Predictions of a model fitted to DFT (not simulated directly):

ML-r2SCAN meta-GGA gives Mg3Zn16In7Pd7 (R3m) a least unscreened plasma energy over polarisations of 4.76 eV.

ML-r2SCAN meta-GGA gives TiNbSi (Pbam) a least unscreened plasma energy over polarisations of 2.42 eV.

ML-r2SCAN meta-GGA predicts that TaNb$_4$B$_6$ (Cmmm) has a least unscreened plasma energy over polarisations of 4.65 eV.

ML-r2SCAN meta-GGA predicts that Ca$_2$AgRuSn$_4$ (Amm2) has a least unscreened plasma energy over polarisations of 3.15 eV.

ML-r2SCAN meta-GGA predicts that Mn$_8$N$_4$O$_3$ (C2/m) has a least unscreened plasma energy over polarisations of 1.40 eV.

ML-r2SCAN meta-GGA gives Ca$_2$Cl$_2$Ga$_3$ (C2/m) a least unscreened plasma energy over polarisations of 1.35 eV.

ML-r2SCAN meta-GGA gives Ag$_5$ZnIn (Cmcm) a least unscreened plasma energy over polarisations of 6.24 eV.

ML-r2SCAN+rVV10 gives Sr2NiSn (R3m) a least unscreened plasma energy over polarisations of 1.78 eV.